# Machine-learning estimates for real and hypothetical materials

[ML-HSE06 + SOC] Ag2MgSnTe3S [C2]: mean electron effective mass = 0.158 electron masses
[ML-r2SCAN+rVV10] C13H9N3O6S4 [P1, no. 1]: mean electron effective mass = 6.4 electron masses